Estimates for ideal, clean interfaces

Crystal & Theory & Remark & Work of separation W$_{sep}$ [J/m^2] \\
\hline
rhombohedral NiS(11$\bar{2}$0)/δ-TaNi$_3$(001) & surrogate r2SCAN+rVV10 & - & 2.72 \\
tetragonal CoPt(101)/monoclinic LaNbO$_4$(22$\bar{1}$) & surrogate r2SCAN+rVV10 & this method failed a lab check: work of separation & 1.11 \\
cubic RbBr(100)/cubic CaTe(100) & surrogate r2SCAN+rVV10 & - & 0.21 \\
Fm-3m Ag(100) on I4/mmm In(110) & surrogate r2SCAN+rVV10 & - & 1.7 \\
ζ-Fe2N-structured Mo$_2$C(101) covered by CuAu(101) & surrogate r2SCAN+rVV10 & this method has passed no lab check, and failed one on pairs that react & 2.91 \\
Pmn21 WTe2(001) on P42/nmc HfO2(100) & surrogate r2SCAN+rVV10 & this method failed a lab check: work of separation & 0.41 \\
trigonal Ti$_2$O(10$\bar{1}$0)/cubic LaPd$_3$(100) & surrogate r2SCAN+rVV10 & - & 4.64 \\
Fddd RuAl2(111) on F-43m InSb(100) & surrogate r2SCAN+rVV10 & - & 1.4 \\
orthorhombic perovskite-structured LaInO$_3$(001) covered by Bi(0001) & surrogate r2SCAN+rVV10 & this method failed a lab check: a work of adhesion's change between two substrates & 0.48 \\
orthorhombic Ni$_3$B(001)/orthorhombic Cu$_2$CdGeS$_4$(010) & surrogate r2SCAN+rVV10 & this method failed a lab check: work of separation & 1.73 \\
antifluorite Na$_2$Te(110)/monoclinic ZrS$_3$(001) & surrogate r2SCAN+rVV10 & - & 0.28 \\
D8m W$_5$Si$_3$(101)/hexagonal WS$_2$(0001) & surrogate r2SCAN+rVV10 & this method failed a lab check: work of separation & 0.9 \\
C11b TaNi$_2$(001)/rhombohedral TlSbTe$_2$(0001) & surrogate r2SCAN+rVV10 & this method failed a lab check: work of separation & 1.88 \\
ζ-Fe2N-type W$_2$C(101)/tetragonal LuPO$_4$(100) & surrogate r2SCAN+rVV10 & this method failed a lab check: work of separation & 1.5 \\
orthorhombic Pd$_3$Te$_2$(110)/rhombohedral KDyS$_2$(0001) & surrogate r2SCAN+rVV10 & this method failed a lab check: work of separation & 0.51 \\
hexagonal BaAg$_5$(0001)/hexagonal NdGa$_2$(10$\bar{1}$1) & surrogate r2SCAN+rVV10 & - & 1.8 \\